Learned estimates of DFT results for known or invented materials (not first-principles results):

ML-DFT-r2SCAN run on amorphous Al42Si39Ge19 oxide (remark: a learned potential made the glass) finished: static relative permittivity ε_r = 5.84
ML-DFT-r2SCAN run on amorphous La40Ti23Sc19Zr18 oxide (remark: a learned potential made the glass) finished: static relative permittivity ε_r = 23.9
ML-DFT-r2SCAN run on amorphous Si74Zr18Y8 oxide (remark: a learned potential made the glass) finished: static relative permittivity ε_r = 6.40
ML-DFT-r2SCAN run on a-Ge0.36Sb0.22Se0.18S0.24 (remark: a learned potential made the glass) finished: static relative permittivity ε_r = 21.7
ML-DFT-r2SCAN run on amorphous silicon lanthanum aluminum zirconium oxynitride (La/(Si+La+Al+Zr) = 0.3, Al/(Si+La+Al+Zr) = 0.17, Zr/(Si+La+Al+Zr) = 0.09, N/(N+O) = 0.48) (remark: a learned potential made the glass) finished: static relative permittivity ε_r = 15.7
ML-DFT-r2SCAN run on amorphous Hf59Al21Si20 oxynitride with 28% N (remark: a learned potential made the glass) finished: static relative permittivity ε_r = 15.7
ML-DFT-r2SCAN run on amorphous Ti36Al35Zr16La13 oxide (remark: a learned potential made the glass) finished: static relative permittivity ε_r = 19.5
ML-DFT-r2SCAN run on amorphous Cu88Bi12 oxide (remark: a learned potential made the glass) finished: static relative permittivity ε_r = 15.5
ML-DFT-r2SCAN run on a-Ca0.71Si0.21Al0.08O1.25 (remark: a learned potential made the glass) finished: static relative permittivity ε_r = 11.4
ML-DFT-r2SCAN run on amorphous silicon zirconium oxynitride (Zr/(Si+Zr) = 0.25, N/(N+O) = 0.34) (remark: a learned potential made the glass) finished: static relative permittivity ε_r = 8.9
ML-DFT-r2SCAN run on a-Si0.77In0.19B0.04O1.89 (remark: a learned potential made the glass) finished: static relative permittivity ε_r = 5.36
ML-DFT-r2SCAN run on amorphous Ga63Si28Nb9 oxide (remark: a learned potential made the glass) finished: static relative permittivity ε_r = 8.9